Machine-learning estimates, not calculations

| Compound | Space group | Case | Method | Remark | Result |
|---|---|---|---|---|---|
| ferroelectric orthorhombic HfO2 | - | defect pair of substitutional Br on the O site and an interstitial Mn atom (Br(O)–Mn(i)) | ML-predicted HSE06 | shallow levels aren't counted | E_CBM - E(6+/5+) 5.38 eV |
| wurtzite BeO | P6_3mc, No. 186 | defect pair of substitutional S on the O site and substitutional Ta on the Be site (SO–TaBe) | ML-predicted HSE06 | shallow levels aren't counted | E_CBM - E(2-/3-) 0.37 eV |
| monoclinic Ga2O3 | - | defect pair of substitutional Te on the O site and a native Ga interstitial (Te(O)–Ga(i)) | estimated HSE06 | shallow levels aren't counted | E_CBM - E(3+/1+) 0.61 eV |
| zinc-blende SiC | - | defect pair of substitutional Be on the Si site and an interstitial Li atom (Be(Si)–Li(i)) | ML-estimated HSE06 | shallow levels aren't counted | E_CBM - E(0/1-) 1.67 eV |